Q: What does ML-r²SCAN give for trigonal Mg5Pd4Al4 (P-3m1)?
A: The DOS at the Fermi level is 0.27 per eV per atom.